CdBe2S3 [Cmc21], neutral S vacancy, S-rich
functional: ML-DFT-r2SCAN
defect formation energy: 3.46 eV

AgC3S4 [P4_2/m, no. 84], neutral vacancy on the S sublattice, S-rich
functional: ML-DFT-r2SCAN
defect formation energy: 0.99 eV

Tl3TaPd3S4 [P-43m, no. 215], neutral vacancy on the S sublattice, S-rich
functional: ML-DFT-r2SCAN
defect formation energy: 2.54 eV

La2Pd2O5 [C2/m, no. 12], neutral vacancy on the La sublattice, La-rich
functional: ML-DFT-r2SCAN
defect formation energy: 10.75 eV

FeRh4Zn2Sn [P4/mmm], neutral Fe vacancy, Fe-rich
functional: ML-DFT-r2SCAN
defect formation energy: 1.65 eV

Cu3Mg2TaO6 [C2/m, no. 12], neutral vacancy on the O sublattice, O-rich
functional: ML-DFT-HSE06
defect formation energy: 5.01 eV

Ca3AlAs3 [Cmce], neutral As vacancy, As-rich
functional: ML-r2SCAN+rVV10
defect formation energy: 3.58 eV

Nd2PtO4 [Cmce, no. 64], neutral vacancy on the O sublattice, O-rich
functional: ML-DFT-r2SCAN
defect formation energy: 3.22 eV

BaAuGe [P2_13, no. 198], neutral vacancy on the Ba sublattice, Ba-rich
functional: ML-DFT-r2SCAN
defect formation energy: 3.12 eV

SrHfO3 [Pm-3m], neutral O vacancy, O-rich
functional: ML-DFT-r2SCAN
defect formation energy: 6.97 eV

Sm2Ir3Ge5 [Ibam, no. 72], neutral vacancy on the Ge sublattice, Ge-rich
functional: ML-DFT-r2SCAN
defect formation energy: 1.70 eV

AlCrO4F [Ibam, no. 72], neutral vacancy on the Al sublattice, Al-rich
functional: ML-DFT-r2SCAN
defect formation energy: 13.69 eV

SnSe [Cmcm], neutral Se vacancy, Se-rich
functional: ML-r2SCAN+rVV10
defect formation energy: 2.21 eV

Sr3Ga(BO3)3 [R-3, no. 148], neutral vacancy on the B sublattice, B-rich
functional: ML-DFT-r2SCAN
defect formation energy: 9.19 eV

NbN (niobium nitride) [P-6m2, no. 187], neutral vacancy on the N sublattice, N-rich
functional: ML-DFT-r2SCAN
defect formation energy: 4.33 eV

Cs2LaNpS4 [P-3m1], neutral Np vacancy, Np-rich
functional: ML-DFT-r2SCAN
defect formation energy: 3.26 eV

double perovskite strontium magnesium tungstate [I4/m, no. 87], neutral vacancy on the O sublattice, O-rich
functional: ML-r2SCAN+U
defect formation energy: 6.27 eV

LiCaVSiO6 [R-3, no. 148], neutral vacancy on the O sublattice, O-rich
functional: ML-DFT-r2SCAN
defect formation energy: 3.43 eV

Cs3Mg2F7 [I4/mmm, no. 139], neutral vacancy on the Cs sublattice, Cs-rich
functional: ML-DFT-r2SCAN
defect formation energy: 7.30 eV

Zn2CdTe3 [Cc], neutral Te vacancy, Te-rich
functional: ML-r2SCAN+rVV10
defect formation energy: 2.93 eV

HfTi5N5 [C2/m, no. 12], neutral vacancy on the Ti sublattice, Ti-rich
functional: ML-DFT-r2SCAN
defect formation energy: 2.61 eV

CaMnSbF [P4/nmm, no. 129], neutral vacancy on the F sublattice, F-rich
functional: ML-DFT-r2SCAN
defect formation energy: 6.39 eV

Tb8CoGa3 [P6_3mc, no. 186], neutral vacancy on the Ga sublattice, Ga-rich
functional: ML-DFT-r2SCAN
defect formation energy: 2.74 eV

Li3LuBr6 [C2, no. 5], neutral vacancy on the Br sublattice, Br-rich
functional: ML-r2SCAN+rVV10
defect formation energy: 4.17 eV